{"compound": "CuMg(SeO3)2", "space_group": "P21/c", "method": "ML-DFT (r2SCAN)", "m_e* [m_e]": 21.4}
{"compound": "GdCrFe6CoP6O30", "space_group": "R3m", "method": "ML-r2SCAN+U", "m_e* [m_e]": 18.5}
{"compound": "HgRuI3", "space_group": "P-6c2", "method": "ML-r2SCAN+U+rVV10", "m_e* [m_e]": 2.23}
{"compound": "Ba4Sb2O9", "space_group": "P-1", "method": "ML-DFT (r2SCAN)", "m_e* [m_e]": 0.48}
{"compound": "CsPt2Te3", "space_group": "R-3m", "method": "ML-r2SCAN+rVV10", "m_e* [m_e]": 0.31}
{"compound": "Rb3Mn5In3Fe2Br24", "space_group": "P-4", "method": "ML-r2SCAN+U+rVV10", "m_e* [m_e]": 9.6}
{"compound": "Mg3SiP2N7F14", "space_group": "P-1", "method": "ML-DFT (r2SCAN)", "m_e* [m_e]": 15.5}
{"compound": "BaFe2Ni2O6", "space_group": "Cmm2", "method": "ML-r2SCAN+rVV10", "m_e* [m_e]": 16.6}
{"compound": "C13H13ClN4O6", "space_group": "P-1", "method": "ML-r2SCAN+rVV10", "m_e* [m_e]": 9.0}
{"compound": "C6H4CrTbNO6", "space_group": "P212121", "method": "ML-r2SCAN+rVV10", "m_e* [m_e]": 16.0}
{"compound": "Ag2MnGeTe4", "space_group": "P21/c", "method": "ML-r2SCAN+rVV10", "m_e* [m_e]": 0.56}
{"compound": "CsRbCuP", "space_group": "P21/m", "method": "ML-r2SCAN+rVV10", "m_e* [m_e]": 0.39}